At the ML-DFT (r2SCAN) level, S in the Cu matrix (T = 600 K) shows a Gibbs free energy of grain boundary segregation of -0.98 eV.
At the ML-DFT (r2SCAN) level, B in the Ru matrix (T = 550 K) shows a Gibbs free energy of grain boundary segregation of -1.67 eV.
According to ML-DFT (r2SCAN), Zr in the Mo matrix (T = 900 K) has a Gibbs free energy of grain boundary segregation of -0.58 eV.
At the ML-DFT (r2SCAN) level, Zr in the Ni matrix (T = 500 K) shows a Gibbs free energy of grain boundary segregation of -1.15 eV.
At the ML-DFT (r2SCAN) level, Ba in the Au matrix (T = 600 K) shows a Gibbs free energy of grain boundary segregation of -1.63 eV.
At the ML-DFT (r2SCAN) level, Pd in Mo at 600 K shows a Gibbs free energy of grain boundary segregation of -1.17 eV.
According to ML-DFT (r2SCAN), Pb in Ru at 600 K has a Gibbs free energy of grain boundary segregation of -1.01 eV.
According to ML-DFT (r2SCAN), Sn in the Al matrix (T = 550 K) has a Gibbs free energy of grain boundary segregation of -0.67 eV.
At the ML-DFT (r2SCAN) level, Ga in Co at 700 K shows a Gibbs free energy of grain boundary segregation of -0.20 eV.
At the ML-DFT (r2SCAN) level, Co in Ti at 600 K shows a Gibbs free energy of grain boundary segregation of -0.66 eV.
At the ML-DFT (r2SCAN) level, Al in Mo at 750 K shows a Gibbs free energy of grain boundary segregation of -0.23 eV.
At the ML-DFT (r2SCAN) level, Ge in the W matrix (T = 700 K) shows a Gibbs free energy of grain boundary segregation of -1.50 eV.